Machine-learning estimates, not calculations

We ran ML-estimated r²SCAN+rVV10 on Ge(110) (Fd-3m) on top of FeP2(010) (Pnnm) and found that its ideal work of separation is 1.7 J/m².

We ran ML-estimated r²SCAN+rVV10 on Fm-3m HfB12(100) on Pm-3m TbMg(100) and found that its ideal work of separation is 4.3 J/m².

When Rh(110) (Fm-3m) on top of LaN(100) (Fm-3m) is calculated with ML-estimated r²SCAN+rVV10 (remark: this method failed a lab check: work of separation), the ideal work of separation is 3.2 J/m².

We ran ML-estimated r²SCAN+rVV10 on Ba3SnO(110) (Pm-3m) on top of SnO(001) (P4/nmm) (remark: this method failed a lab check: work of separation) and found that its ideal work of separation is 0.5 J/m².